Calculated results with some random noise added

* bixbyite In2O3, Ar diffusing interstitially, q = 0: approximate r2SCAN migration barrier in all three dimensions 2.36 eV
* rutile SnO2, Ge diffusing interstitially, q = +4: approximate r2SCAN barrier to migration in the [0 0 1] direction 0.59 eV
* GaAs (F-43m), N migration by the interstitial mechanism, zinc-blende, charge -1: approximate HSE06 migration barrier in all three dimensions 1.77 eV
* bulk 2H-MoS2, Fe diffusing interstitially, q = 0, unpaired electrons: 2: approximate r2SCAN (remark: By the program's test, r2SCAN's top is a crossing of two electronic states, and not a smooth saddle; In r2SCAN, at the highest saddle, 1.0 electrons are in levels that lie above the host's conduction edge or under 0.15 eV below it, so they may be the host's, and the defect may not hold this charge there) energy barrier for migration within the (0 0 1) plane 0.64 eV
* Cu, vacancy-assisted diffusion of substitutional Ag on Cu sites: approximate r2SCAN migration barrier in all three dimensions 1.09 eV
* ZnS (F-43m), Hf migration by the interstitial mechanism, zinc-blende, charge +2: approximate r2SCAN migration barrier in all three dimensions 0.17 eV
* Si, Pd diffusing interstitially, q = 0: approximate r2SCAN migration barrier in all three dimensions 0.54 eV
* bulk 2H-WSe2, As diffusing interstitially, q = +1, unpaired electrons: 2: approximate HSE06 (remark: r2SCAN's barrier changed by -0.17 eV from the smaller supercell to the larger, so it may not be converged in the cell's size) energy barrier for migration within the (0 0 1) plane 0.28 eV
* ordered crystalline InGaZnO4, K diffusing interstitially, q = +1: approximate r2SCAN (remark: r2SCAN's barrier changed by -0.36 eV from the smaller supercell to the larger, so it may not be converged in the cell's size; In r2SCAN a form with the displaced host atom further from the guest, or the host further rearranged, lies up to 0.2 eV below the lowest compact form) barrier to migration in the [0 1 0] direction 0.83 eV
* tetragonal SrTiO3, Mn diffusing interstitially, q = +3, unpaired electrons: 4: approximate r2SCAN migration barrier in all three dimensions 1.46 eV
* C (Fd-3m), Al migration by the interstitial mechanism, diamond-cubic, charge +1: approximate HSE06 migration barrier in all three dimensions 0.4 eV
* Ge (Fd-3m), W migration by the interstitial mechanism, diamond-cubic, charge +1, unpaired electrons: 1: approximate r2SCAN (remark: The search reached its limit of time before it had tried every likely hop, so a lower path is likelier than usual; If the spin changes on the way, to 3 unpaired electrons, the barrier in r2SCAN in the smaller cell could be as low as 0.66 eV) migration barrier in all three dimensions 1.42 eV
* anatase TiO2, vacancy-assisted diffusion of substitutional Zr on Ti sites, q = -4: approximate HSE06 (remark: The r2SCAN search in 96 sites also met a path whose top is at only about 2.0 eV) migration barrier in all three dimensions 2.73 eV
* polar orthorhombic HfO2, Cr diffusing interstitially, q = 0, unpaired electrons: 2: approximate HSE06 (remark: If the spin changes on the way, to 4 unpaired electrons, the barrier in r2SCAN could be as low as 1.75 eV; If the spin changes on the way, to 4 unpaired electrons, the barrier in HSE06 could be as low as 1.60 eV) barrier to migration in the [0 0 1] direction 2 eV
* 3C-SiC, vacancy-assisted diffusion of substitutional Bi on Si sites, q = -1, unpaired electrons: 2: approximate r2SCAN (remark: The final single points moved r2SCAN's barrier by +0.19 eV, so it depends on the k-points, or on which electronic state a run finds; At the lowest form or the saddle a carrier is only weakly bound, and spreads over much of the supercell; In HSE06 the form with 0 unpaired electrons is 0.09 eV lower, and its own barrier is 4.93 eV) migration barrier in all three dimensions 3.96 eV
* Al2O3 (R-3c), P migration by the interstitial mechanism, corundum, charge -1: approximate r2SCAN migration barrier in all three dimensions 0.68 eV
* AlAs, O diffusing interstitially, q = 0: approximate r2SCAN (remark: The program warned of excitonic_instability at the lowest form or on the highest hop, so an electronic state may not be the lowest) migration barrier in all three dimensions 1.66 eV
* α-quartz GeO2, Zr diffusing interstitially, q = +2: approximate HSE06 (remark: At the highest saddle the closed shell isn't the lowest electronic state) barrier to migration in the [0 0 1] direction 2.26 eV
* SiO2 (P3221), K migration by the interstitial mechanism, α-quartz, charge +1: approximate r2SCAN barrier to migration in the [0 0 1] direction 0.07 eV
* zincblende BAs, vacancy-assisted diffusion of substitutional Te on As sites, q = -2: approximate r2SCAN (remark: In r2SCAN the search met a form with two or more host atoms on other elements' sites, 8.0 eV under the path's top; The r2SCAN search in 64 sites also met a path whose top is at only about 7.8 eV; The program warned of excitonic_instability at the lowest form or on the highest hop, so an electronic state may not be the lowest) migration barrier in all three dimensions 9.25 eV
* Ag, vacancy-assisted diffusion of substitutional Au on Ag sites: approximate r2SCAN migration barrier in all three dimensions 0.43 eV
* rocksalt TiC, N diffusing interstitially: approximate r2SCAN migration barrier in all three dimensions 2.38 eV
* BN (P63/mmc), F migration by the vacancy mechanism, hexagonal, on N's site, paired with a vacancy of N, charge +3: approximate r2SCAN (remark: r2SCAN's barrier changed by -0.39 eV from the smaller supercell to the larger, so it may not be converged in the cell's size; The guest and the vacancy have formal charges of one sign, so they may repel, and be kept together only by the definition; At the highest saddle the closed shell isn't the lowest electronic state) migration barrier in all three dimensions 3.76 eV
* ZnSe (F-43m), S migration by the vacancy mechanism, zinc-blende, on Se's site, paired with a vacancy of Se, charge 0: approximate r2SCAN migration barrier in all three dimensions 2.57 eV